Crystal, Space group, System, Functional, Remark, Result
C13H18ClNO, No. 2, -, ML-r2SCAN+rVV10, -, formation energy from the elements -0.2 eV atom⁻¹
orthorhombic Na2PtO2(011) contacted by MAX-phase Ti2AlN(0001), -, -, ML-r2SCAN+rVV10 with HSE06 band edges, this method failed a lab check, φ_Bn 1.3 eV
Bi2Ag3RbCs2, No. 166, (0001) slab, ML-r²SCAN, -, surface energy per unit area 0.2 J/m²
Ni3TiTa4H4S10O5, No. 8, "(100) slab, from the bulk band edges", ML-r2SCAN+U+rVV10, -, ionization potential 5.1 eV
"amorphous Al–Si–La–O–N (24.2 at.% Al, 12.5 at.% Si, 2.3 at.% La, 53.7 at.% O and 7.3 at.% N)", -, -, ML-r²SCAN, a learned potential made the glass, predicted E_g (with band tails) 3.6 eV
orthorhombic GeSe(100) on top of InSe(0001) (P63/mmc), -, -, ML-r2SCAN+rVV10 with HSE06 band edges, -, valence band offset E_v(film) − E_v(substrate) 0.8 eV
amorphous GeSbS (atomic ratio Ge:Sb:S = 19:51:30), -, -, ML-r²SCAN, a learned potential made the glass, zero-frequency dielectric constant 30
Na4CoFe3O8, Pmma, -, ML-r²SCAN, -, rigidity modulus 78 GPa
ThCr2Si2-type Ir2YSi2, -, -, ML-r²SCAN, -, bulk modulus 189 GPa
Ni6MnO8, Fm-3m, -, "ML-r2SCAN+rVV10, averaged at 300 K", -, mean hole effective mass m_h* 1.9 m_0
WFe2O6, No. 136, (201) slab, ML-r2SCAN+U, -, surface energy per unit area 0.9 J/m²
"largely disordered Pt3Y deposited on a-ZrO2, interfacial oxygen 4.5 nm⁻²", -, -, ML-r²SCAN, a learned potential made the glass; this method failed a lab check, "Φ_m,eff 4.9 eV"
Zr2Pt3Ga5, Ibam, -, ML-r²SCAN, -, ħω_p 2.8 eV
loellingite FeAs2(010)/cubic PbS(100), -, -, ML-r2SCAN+rVV10, this method failed a lab check, work of separation W_sep 0.5 J/m²
Fm-3m Cu(111) on Pa-3 MgSe2(110), -, -, ML-r2SCAN+rVV10, this method failed a lab check, work of separation W_sep 1.5 J/m²
Zr2TiO6, No. 136, -, ML-DD-r2SCANH with spin-orbit coupling, -, predicted VBM–CBM gap 4.7 eV
Dy3SnC, Pm-3m, (111) surface, ML-PBEsol, -, E_vac − E_F 3.9 eV
interface of PbSnO3 with LaxBi1−xScO3 (x = 0.5) grown on BiScO3(001), -, -, an ML model of a dielectric-dependent hybrid + spin-orbit coupling, this method failed a lab check, conduction band offset E_c(second layer) − E_c(first layer) 0.9 eV
ZnY6Si2, No. 189, -, ML-r²SCAN, -, rigidity modulus 37 GPa
Zn3Ag2Ir, No. 65, -, ML-r²SCAN, -, formation energy from the elements -0.1 eV atom⁻¹
interface of Al0.5Ga0.5As0.875Sb0.125 with AlAs1−xPx (x = 0.25) grown on GaAs(001), -, -, ML-HSE06 + spin-orbit coupling, this method failed a lab check, conduction band offset E_c(second layer) − E_c(first layer) -0.4 eV
ScFe2B4, Immm, -, ML-r²SCAN, -, formation energy from the elements -0.5 eV atom⁻¹
interface of InxGa1−xP (x = 0.3125) with AlxGa1−xAs (x = 0.4375) grown on GaAs(001), -, -, ML-HSE06 + spin-orbit coupling, this method failed a lab check, conduction band offset E_c(second layer) − E_c(first layer) 0.1 eV
ordered Hf0.125Ti0.875O2, No. 111, -, "ML-r2SCAN, quasi-harmonic to first order", -, r²SCAN orientation-averaged coefficient of linear thermal expansion at 300 K 7 10⁻⁶/K